# Learned estimates of DFT results for known or invented materials (not calculations)

At the ML-r2SCAN+rVV10 level, Ni(111) on W-ended W2B(001) (CuAl2 structure) (remark: this method failed a lab check) shows a work of separation of 5.55 J/m².